# ML estimates for materials that may not exist (not first-principles results)

| compound | symmetry | system | theory | remark | result |
|---|---|---|---|---|---|
| Zr₃PdCu₂ | No. 123 | - | ML-r²SCAN | - | minimum Drude plasma frequency over polarization directions 3.22 eV |
| MgMnSe₂ | No. 90 | - | ML-r²SCAN | - | predicted smallest direct band-gap energy E_g,dir 2.41 eV |
| Ca₂MgZn₃As₄O₁₆ | No. 2 | T/K = 300 | ML-r²SCAN | - | Γ_4ph as a percentage of Γ_total for heat-carrying phonons 17.0 |
| TiCdO₃ | No. 99 | - | ML-r2SCAN + spin-orbit coupling | - | spin splitting ΔE_VB 0.04 meV |
| Ba₃YbEu₂Zn₂S₈ | No. 164 | - | ML-r2SCAN+rVV10 | - | net magnetic moment μ 0.814 μ_B/atom |
| LaMnFe | No. 12 | - | ML-r²SCAN | - | smallest principal plasma frequency 1.75 eV |
| MgGa2Te4 | P-42m | - | ML-r²SCAN | - | mean phonon frequency 135 cm-1 |
| Co3Si2 | Cmcm | - | ML-r²SCAN | - | cohesive energy 5.01 eV/atom |
| PdCr2Te4 | Fd-3m | - | ML-r2SCAN+rVV10 | - | absorption cross section per unit volume of a small sphere in water from 700 to 1350 nm 10.5 μm²/μm³ |
| MoO2Cl2 | Pmm2 | - | ML-r2SCAN+rVV10 | - | n-type DOS effective mass 3.4 mₑ |
| PtSn₃S₈ | No. 166 | - | ML-r2SCAN+rVV10 | - | v_l 3.69 km s⁻¹ |
| AuPd₃Ga₄ | No. 146 | - | ML-r²SCAN | - | average sound velocity 2.48 km s⁻¹ |
| Hf₂LiFeAl₂ | No. 38 | - | ML-r²SCAN | - | degree of spin polarization of the current 18 % |
| calcium fluoride | No. 136 | - | ML-r2SCAN0, of the electrons alone, at long wavelengths | - | refractive index n 1.392 |
| OHfZn17 | R3m | - | ML-r²SCAN | - | ε″ (interband, 5 eV) 4.85 |
| Hf4Mn3V9Pt4 | Cmme | - | ML-r²SCAN | - | max. plasma freq. 3.03 eV |
| Ag₂BN₂H | No. 62 | - | ML-r²SCAN | - | polaronic hole mass 1.59 mₑ |
| Y₆CrCd₂S₁₄ | No. 1 | - | ML-r²SCAN | - | Pugh ratio (K/G) 2.38 |
| Na4AuOBr | I4mm | - | ML-HSE06 | - | predicted smallest direct band-gap energy E_g,dir 2.52 eV |
| Na₃In₃SiSe₈ | No. 81 | - | ML-r²SCAN | - | hole effective mass m_h* in the (001) plane 1.85 mₑ |
| CsK₂Al(PO₄)₂ | No. 19 | interstitial H, at the allowed chemical potentials that minimize its formation energy | ML-r2SCAN with HSE06 band edges | further charges may be stable | E_f(q = -1, E_F = E_VBM) 6.66 eV |
| Sn(NbO₃)₂ | No. 14 | - | ML-r²SCAN | - | vibrational Helmholtz free energy at 1000 K -230 meV atom⁻¹ |
| RaZnSb | No. 12 | - | ML-r2SCAN+rVV10 | - | zero-point vibrational energy 17.5 meV atom⁻¹ |
| YHf2Zn5Sn2 | P1 | - | ML-r²SCAN | - | solar absorptance α_s (opaque) 45.2 % |
| FrV₇As₂Se | No. 59 | - | ML-r²SCAN | - | absorption cross section per unit volume of a small sphere in water from 400 to 700 nm 12.6 μm²/μm³ |
| Cd₂ZnAl₂Si₃O₁₂ | No. 14 | (111̄)-oriented surface | ML-r²SCAN | - | predicted surface bandgap E_g 2.86 eV |
| Ga3AlN4 | I-42m | - | ML-r²SCAN | - | cohesive energy 4.81 eV/atom |
| Sr₂BeO₂Cl₂ | No. 139 | T/K = 300 | ML-r2SCAN+rVV10 | - | 50% thermal conductivity accumulation frequency 75.4 cm-1 |
| Mg₁₆Sc₄TeRh₄ | No. 12 | - | ML-r²SCAN | - | stiffness coefficient c44 32.2 GPa |
| RhBr2Cl | Fddd | - | ML-r2SCAN + spin-orbit coupling | - | linear spin-splitting coefficient of the conduction band 0.0000 eV Å |
| Cs₂Sn(NO₃)₂Cl₂ | No. 141 | - | ML-r²SCAN | - | stiffness coefficient c44 7.2 GPa |
| Cs₂HgC₂ | No. 3 | - | ML-r2SCAN shifted to the HSE06 gap | - | direct-transition absorption onset at α = 10 × 10⁴ cm⁻¹ 2.11 eV |